Surrogate-model predictions for known or invented materials (not calculations).

ML-r2SCAN run on monoclinic Pd6Ca2H (C2, monoclinic) finished: intrinsic resistivity at 300 K = 17.4 μΩ cm
ML-r2SCAN run on orthorhombic Fe2MgSrAs2O2 (Amm2, orthorhombic) finished: intrinsic resistivity at 300 K = 82 μΩ cm
ML-PBEsol run on monoclinic CuHfY2O2 (Cm, monoclinic) finished: intrinsic resistivity at 300 K = 71 μΩ cm
ML-r2SCAN run on cubic Ga3Te4 (I-43d, cubic) finished: intrinsic resistivity at 300 K = 93 μΩ cm